Estimates from a network trained on simulations for real and hypothetical materials:

ML-r2SCAN run on (01-18)-oriented ordered ZnGaFeAs2Se0.5S0.5 surface [P3m1] finished: E_surf = 0.64 J/m2
ML-r²SCAN+D3 run on Ge29Sb5Se11Si9Te46 glass (remark: a learned potential made the glass) finished: predicted E_g excluding tail states = 1.12 eV
ML-r²SCAN, quasi-harmonic to first order run on NdCoSi3 (neodymium cobalt silicide) [I4mm] finished: direction-averaged linear expansion coefficient α_L(300 K) computed with the r2SCAN functional = 10.2 ppm/°C
ML-r2SCAN run on Zr3In/GaN(000-1) contact finished: specific interfacial energy = -1.76 J/m2
ML-r2SCAN run on Al0.49Mg0.48Ti0.03O1.275 glass (remark: a learned potential made the glass) finished: ΔE_f = -3.00 eV/atom
ML-r²SCAN+rVV10 run on ordered ZnTe0.5S0.5 [Pmn21], paired Zn-on-S and S-on-Zn antisites, charge: 0 finished: defect formation energy E_form of a closely spaced antisite pair = 4.69 eV
ML-r²SCAN+rVV10 run on bilayer NiS2 (remark: this method failed a lab check) finished: work of adhesion (W_ad) = 0.448 J/m2
an ML model of the study of a defect (r²SCAN, against HSE06's band edges) run on ordered GaSb0.125As0.875 [F-43m], copper interstitial (Cu_{i}) (remark: further charges may be stable) finished: formation energy of the defect with the Fermi level at mid-gap, under growth conditions that favour it = 1.49 eV
ML-r2SCAN run on BaLa4Y2Be2O12 [P21] finished: mean linear CTE at room temperature = 10.2 ppm/°C
ML-r²SCAN+D3 run on amorphous Ge14Si13Sb73 (remark: a learned potential made the glass) finished: ΔE_f = 0.03 eV/atom
ML-r2SCAN run on Cd2GeS4 [I-42m], temperature: 300 finished: lattice contribution to the thermal conductivity at room temperature (directional average, single isotope per element, r2SCAN + BTE) = 4.3 W m⁻¹ K⁻¹
an ML model of a dielectric-dependent hybrid + SOC run on β-AlGaO3/β-Ga2O3 heterojunction (substrate: β-AlIn0.25Ga0.75O3(−201)) (remark: this method failed a lab check) finished: conduction band offset (β-Ga2O3 relative to β-AlGaO3) = -0.84 eV